## Ni8AsSe2 (space group C2/m)
ML-r²SCAN results
bare plasma frequency ω_pl: 3.0 eV

## C13H17NO2S (space group P-1), Br on O's site
ML-r²SCAN with HSE06 band edges results
remark: further charges may be stable
E(0/1-) - E_VBM: 3.8 eV